# Values estimated by a neural network (not first-principles results)

With ML-r2SCAN with hybrid band edges, we obtain for the a-Si2Al2Se7/4H-SiC insulator-semiconductor interface (remark: a learned potential made the glass; this method failed a lab check) a conduction band offset (barrier for electrons) of 1.07 eV. Calculations on Si15H16N2O5 in P21 with ML-DFT-HSE06 yield an estimated bandgap energy of 3.59 eV. Calculations on the (110) surface of LiPd2Au in Fm-3m with an ML model of the study of adsorption in HSE06+D4 (starting from r2SCAN's structures) yield a ΔE_ads(OH) at the HSE06-D4 level of -0.04 eV. With ML-DFT-r2SCAN, we obtain for strontium tantalum oxynitride in Pmn21 a shear modulus of 101 GPa.